{"compound": "AlNi₂Gd₂", "space_group": "Immm, #71", "method": "ML-DFT (r2SCAN)", "mean sound speed [km/s]": 2.32}
{"compound": "PdZnAl₂Hf₂La", "space_group": "C2/m, #12", "method": "ML-DFT (r2SCAN)", "mean sound speed [km/s]": 2.75}
{"compound": "Zn₄NaP₃", "space_group": "R3̄m, #166", "method": "ML-r2SCAN+rVV10", "mean sound speed [km/s]": 3.22}
{"compound": "NbTaHf₂Ge₂", "space_group": "Immm, #71", "method": "ML-DFT (r2SCAN)", "mean sound speed [km/s]": 2.82}
{"compound": "AlY", "space_group": "Fm3̄m, #225", "method": "ML-DFT (r2SCAN)", "mean sound speed [km/s]": 3.43}
{"compound": "ReAl₃O₈", "space_group": "I2₁3, #199", "method": "ML-DFT (r2SCAN)", "mean sound speed [km/s]": 3.90}
{"compound": "Zr₄ZnO₉", "space_group": "C2/m, #12", "method": "ML-DFT (r2SCAN)", "mean sound speed [km/s]": 3.86}
{"compound": "Zn3ScAlS6", "space_group": "R3m", "method": "ML-DFT (r2SCAN)", "mean sound speed [km/s]": 3.46}
{"compound": "Cl₆MoRu", "space_group": "I4/mmm, #139", "method": "ML-DFT (r2SCAN)", "mean sound speed [km/s]": 2.04}
{"compound": "PtCoMnMg", "space_group": "R32, #155", "method": "ML-DFT (r2SCAN)", "mean sound speed [km/s]": 2.79}
{"compound": "Mg₂GeIn", "space_group": "R3̄, #148", "method": "ML-DFT (r2SCAN)", "mean sound speed [km/s]": 2.50}
{"compound": "AuMnSr₂As₂", "space_group": "P6̄m2, #187", "method": "ML-DFT (r2SCAN)", "mean sound speed [km/s]": 2.57}
{"compound": "Sc₂La₄Sb₃", "space_group": "R3̄m, #166", "method": "ML-DFT (r2SCAN)", "mean sound speed [km/s]": 2.44}
{"compound": "TaAlMg₂N₄", "space_group": "I4̄2m, #121", "method": "ML-DFT (r2SCAN)", "mean sound speed [km/s]": 4.17}
{"compound": "W₄MoBaO₁₆", "space_group": "P1̄, #2", "method": "ML-DFT (r2SCAN)", "mean sound speed [km/s]": 2.92}
{"compound": "C₁₂H₂₄Br₂MnN₂₄S₆", "space_group": "P1̄, #2", "method": "ML-r2SCAN+rVV10", "mean sound speed [km/s]": 2.24}
{"compound": "V₅As₄", "space_group": "I4/m, #87", "method": "ML-DFT (r2SCAN)", "mean sound speed [km/s]": 3.50}
{"compound": "EuNi2Si3", "space_group": "Cmmm", "method": "ML-DFT (r2SCAN)", "mean sound speed [km/s]": 3.86}
{"compound": "RhPd₇Ga₈Lu₄", "space_group": "P1̄, #2", "method": "ML-DFT (r2SCAN)", "mean sound speed [km/s]": 2.25}
{"compound": "YPt3Ge", "space_group": "P4mm", "method": "ML-DFT (r2SCAN)", "mean sound speed [km/s]": 2.34}
{"compound": "Ni₃B₂", "space_group": "Imma, #74", "method": "ML-DFT (r2SCAN)", "mean sound speed [km/s]": 4.09}
{"compound": "Zn₂PtNi₂", "space_group": "C2/m, #12", "method": "ML-DFT (r2SCAN)", "mean sound speed [km/s]": 2.53}
{"compound": "AlGaRh₂Ca", "space_group": "P4/nmm, #129", "method": "ML-DFT (r2SCAN)", "mean sound speed [km/s]": 2.60}
{"compound": "MnCoNiF₆", "space_group": "P3̄1c, #163", "method": "ML-r2SCAN+U", "mean sound speed [km/s]": 3.21}
{"compound": "MnZn6Ga2", "space_group": "C2/m", "method": "ML-DFT (r2SCAN)", "mean sound speed [km/s]": 2.23}
{"compound": "C₄H₁₂PdNS₅", "space_group": "Cc, #9", "method": "ML-r2SCAN+rVV10", "mean sound speed [km/s]": 1.82}
{"compound": "Fe₂NaC₂N₄F₅", "space_group": "C2/c, #15", "method": "ML-DFT (r2SCAN)", "mean sound speed [km/s]": 2.78}
{"compound": "La₅P₄S", "space_group": "I4/mmm, #139", "method": "ML-r2SCAN+rVV10", "mean sound speed [km/s]": 3.39}
{"compound": "Co₅Ba₂Te₄", "space_group": "C2/m, #12", "method": "ML-DFT (r2SCAN)", "mean sound speed [km/s]": 2.08}
{"compound": "PtCu8", "space_group": "I4/mmm", "method": "ML-DFT (r2SCAN)", "mean sound speed [km/s]": 2.66}
{"compound": "RuPdSnNi₈Eu", "space_group": "P3̄m1, #164", "method": "ML-DFT (r2SCAN)", "mean sound speed [km/s]": 2.88}
{"compound": "Ba₂H₃Cl", "space_group": "P3̄m1, #164", "method": "ML-DFT (r2SCAN)", "mean sound speed [km/s]": 2.37}